Estimated by a model fitted to DFT

crystal	functional	remark	work of separation [J/m²]
Ga2O3 (01-12) [R-3c] covered by Ti2GaN (0001) [P63/mmc]	ML-predicted r²SCAN+rVV10	this method failed a lab check: work of separation	4.22
TeO3 (01-12) [R-3c] covered by YGe3 (010) [Cmcm]	ML-predicted r²SCAN+rVV10	this method failed a lab check: work of separation	5.27
Fm-3m HfB12(100) on Fm-3m KI(100)	ML-predicted r²SCAN+rVV10	this method failed a lab check: work of separation	0.54
Ba4Ta2O9 (0001) [P63/m] covered by 4H SiC (0001)B	ML-predicted r²SCAN+rVV10	-	1.01
Ge (111) [Fd-3m] covered by YGe3 (001) [Cmcm]	ML-predicted r²SCAN+rVV10	this method failed a lab check: work of separation	1.98
CaZn2P2 (0001) [P-3m1] covered by Co2MnSi (111) [Fm-3m]	ML-predicted r²SCAN+rVV10	this method failed a lab check: work of separation	3.05
Na2O (110) [Fm-3m] covered by TaB2 (10-11) [P6/mmm]	ML-predicted r²SCAN+rVV10	this method failed a lab check: work of separation	1.18
PbS (110) [Fm-3m] covered by InAs (100) [F-43m]	ML-predicted r²SCAN+rVV10	-	0.76
MnPS3 (001) [C2/m] covered by LaB6 (111) [Pm-3m]	ML-predicted r²SCAN+rVV10	this method failed a lab check: work of separation	0.52
Mo (110) on top of sinoite-type Si2N2O (110)	ML-predicted r²SCAN+rVV10	this method failed its lab check	2.53
CaSb2O6 (10-12) [P-31m] covered by ZnGa2S4 (100) [I-4]	ML-predicted r²SCAN+rVV10	-	0.96
CrB4 (001) [Pnnm] covered by AlTi4N3 (0001) [P63/mmc]	ML-predicted r²SCAN+rVV10	-	5.03
Ba2ZnN2 (001) [I4/mmm] covered by GaSb (100) [F-43m]	ML-predicted r²SCAN+rVV10	-	1.45
TlBr (110) [Pm-3m] covered by Sr2NBr (10-14) [R-3m]	ML-predicted r²SCAN+rVV10	-	0.66
I4/m Nb5Se4(110) on Fm-3m ZrO2(110)	ML-predicted r²SCAN+rVV10	this method failed a lab check: work of separation	1.12
Cmcm CaAg(010) on Pm-3m PaIr3(100)	ML-predicted r²SCAN+rVV10	-	2.9
Ca2V2O7 (101) [P-1] covered by RuSb2 (010) [Pnnm]	ML-predicted r²SCAN+rVV10	-	0.58
Ga2AsP (100) [P-4m2] [zincblende (110)] covered by W5Si3 (110) [I4/mcm]	ML-predicted r²SCAN+rVV10	this method failed a lab check: work of separation	2.3
Cmcm Hf3AlN(010) on P3121 Se(10-10)	ML-predicted r²SCAN+rVV10	this method failed a lab check: work of separation	4.35
Fe (110) on top of rutile-type OsO2 (101)	ML-predicted r²SCAN+rVV10	this method has passed no lab check, and failed one on pairs that react	3.88
LaMg (100) [Pm-3m] covered by Ir2P (100) [Fm-3m]	ML-predicted r²SCAN+rVV10	-	4.43
RuAl2 (111) [Fddd] covered by Si2N2O (010) [Cmc21]	ML-predicted r²SCAN+rVV10	-	2.46
TiO2 (110) [P42/mnm] covered by ZrCl2 (0001) [R3m]	ML-predicted r²SCAN+rVV10	-	0.32
Al3Sc (111) on top of orthorhombic perovskite-type YAlO3 (100)	ML-predicted r²SCAN+rVV10	this method failed a lab check: a work of adhesion's change between two substrates	1.47
I4/mcm Cr5B3(001) on Pnnm CrB4(101)	ML-predicted r²SCAN+rVV10	-	5.69
Ca3Ti2O7 (100) [Cmc21] covered by ZnS (100) [F-43m]	ML-predicted r²SCAN+rVV10	-	1.21
Pm-3m ScPd3(111) on P63/mmc Hf3Al3C5(0001)	ML-predicted r²SCAN+rVV10	-	3.63
Ta (100) [Im-3m] covered by Mo5Si3 (100) [I4/mcm]	ML-predicted r²SCAN+rVV10	-	4.82
LiCoO2 (10-14) [R-3m] covered by Mg2GeO4 (110) [Fd-3m]	ML-predicted r²SCAN+rVV10	-	1.19
I41/amd TiO2(101) on Pna21 MgGeN2(100)	ML-predicted r²SCAN+rVV10	-	1.89
YMg (110) [Pm-3m] covered by Sc3InN (111) [Pm-3m]	ML-predicted r²SCAN+rVV10	-	2.72
PdSe2 (001) [Pbca] covered by HfSi2 (010) [Cmcm]	ML-predicted r²SCAN+rVV10	this method failed a lab check: work of separation	1.94